Estimated by a model fitted to DFT

formula	space group	case	theory	pairing energy for E$_F$ at midgap (positive if bound) [eV]
h-BN	P6$_3$/mmc, No. 194	B-on-N antisite defect complexed with a P substitutional on N	surrogate HSE06	0.9